Surrogate-model predictions

{"compound": "boron nitride", "space_group": "F4̄3m", "system": "Y substitutional on B neighboring a Mg substitutional on B", "method": "surrogate HSE06", "E_bind (Mg_B⁰ + Y_B⁺¹ -> (Mg_B-Y_B)⁺¹, > 0 is attractive) [eV]": 1.41}
{"compound": "4H-SiC", "space_group": "P63mc", "system": "Sn on C's site next to interstitial H", "method": "estimated HSE06", "remark": "shallow levels aren't counted", "transition level (+1/-1) above E_v [eV]": 2.01}
{"compound": "aluminium arsenide", "system": "migration of the Au interstitial, +1 charge state", "method": "ML-predicted r2SCAN", "migration barrier [eV]": 0.42}
{"compound": "monoclinic ZrO2", "space_group": "P21/c", "system": "C on O's site next to C on Zr's site", "method": "ML-estimated HSE06", "E_bind (Fermi energy at mid-gap, > 0 is attractive) [eV]": 4.33}
{"compound": "quartz (silicon dioxide)", "space_group": "P3₂21", "system": "Cu substitutional on Si neighboring a C substitutional on O", "method": "estimated HSE06", "remark": "shallow levels aren't counted", "double acceptor level (-1/-2) above E_v [eV]": 5.93}
{"compound": "wolfram", "system": "migration of the Sc_W–V_W pair", "method": "ML-predicted r2SCAN", "migration barrier [eV]": 1.99}
{"compound": "monoclinic hafnium dioxide", "system": "interstitial N neighboring interstitial F", "method": "surrogate HSE06", "remark": "shallow levels aren't counted", "transition level (0/-2) above E_v [eV]": 2.96}
{"compound": "rutile germanium oxide", "space_group": "P4₂/mnm", "system": "Ba substitutional on Ge neighboring an Al substitutional on Ge", "method": "surrogate HSE06", "E_bind (Fermi energy at the valence band edge, > 0 is attractive) [eV]": 1.05}
{"compound": "rutile titania", "space_group": "P4₂/mnm", "system": "interstitial C neighboring an In substitutional on Ti", "method": "ML-predicted HSE06", "E_bind (In_Ti⁻¹ + Cᵢ⁻¹ -> (In_Ti-Cᵢ)⁻², > 0 is attractive) [eV]": 0.09}
{"compound": "indium gallium zinc oxide", "space_group": "P2/m", "system": "Si substitutional on In neighboring a Na substitutional on Zn, ordered alloy phase", "method": "surrogate HSE06", "remark": "shallow levels aren't counted", "donor level (+1/0) above E_v [eV]": 0.34}
{"compound": "cubic Sc2O3", "space_group": "Ia-3", "system": "Cl on O's site next to Fe on Sc's site", "method": "surrogate HSE06", "remark": "shallow levels aren't counted", "double acceptor level (-1/-2) above E_v [eV]": 5.28}
{"compound": "corundum aluminium oxide", "system": "migration of the Ta interstitial, +1 charge state", "method": "ML-estimated r2SCAN", "migration barrier [eV]": 2.8}
{"compound": "MgO", "space_group": "Fm-3m", "system": "Al on Mg's site next to C on Mg's site", "method": "ML-HSE06", "E_bind (Fermi energy at the conduction band edge, > 0 is attractive) [eV]": 2.69}
{"compound": "indium(III) phosphide", "system": "migration of the O interstitial, -2 charge state", "method": "surrogate r2SCAN", "migration barrier [eV]": 1.84}
{"compound": "zinc(II) selenide", "system": "migration of the W_Zn–V_Zn pair, +2 charge state", "method": "ML-estimated r2SCAN", "migration barrier [eV]": 1.96}
{"compound": "Co", "space_group": "P63/mmc", "system": "N migration by the interstitial mechanism, hcp", "method": "estimated r2SCAN", "migration barrier [eV]": 1.12}
{"compound": "ordered Hf₀.₅Zr₀.₅O₂", "space_group": "Pc", "system": "interstitial C neighboring a Ba substitutional on Zr, ordered alloy phase", "method": "ML-predicted HSE06", "E_bind (Fermi energy at mid-gap, > 0 is attractive) [eV]": 2.02}
{"compound": "zinc(II) oxide", "system": "interstitial Li neighboring a Ge substitutional on Zn", "method": "ML-estimated HSE06", "E_bind (Fermi energy at mid-gap, > 0 is attractive) [eV]": -0.97}
{"compound": "aluminium nitride", "system": "Mn substitutional on Al neighboring a Mn substitutional on Al", "method": "ML-estimated HSE06", "E_bind (Mn_Al⁺¹ + Mn_Al⁺¹ -> (Mn_Al-Mn_Al)⁺², > 0 is attractive) [eV]": -0.12}
{"compound": "bixbyite indium sesquioxide", "system": "interstitial H neighboring a Ca substitutional on In", "method": "ML-HSE06", "E_bind (Ca_In⁻¹ + Hᵢ⁺¹ -> (Ca_In-Hᵢ)⁰, > 0 is attractive) [eV]": 0.74}
{"compound": "zirconium orthosilicate", "space_group": "I4₁/amd", "system": "interstitial C neighboring a Hf substitutional on Zr", "method": "ML-HSE06", "E_bind (Hf_Zr⁰ + Cᵢ⁻¹ -> (Hf_Zr-Cᵢ)⁻¹, > 0 is attractive) [eV]": 0.4}
{"compound": "gallium(III) arsenide", "system": "Fe substitutional on Ga neighboring an As-on-Ga antisite", "method": "ML-predicted HSE06", "E_bind (neutral pair from neutral constituents, > 0 is attractive) [eV]": 0.75}
{"compound": "GaSb", "space_group": "F-43m", "system": "Ni migration by the vacancy mechanism, zinc-blende, on Ga's site, paired with a vacancy of Ga, charge +1", "method": "estimated r2SCAN", "migration barrier [eV]": 1.43}
{"compound": "cassiterite (stannic oxide)", "system": "Mo substitutional on Sn neighboring a B substitutional on Sn", "method": "ML-predicted HSE06", "E_bind (B_Sn⁻¹ + Mo_Sn⁺¹ -> (B_Sn-Mo_Sn)⁰, > 0 is attractive) [eV]": 0.78}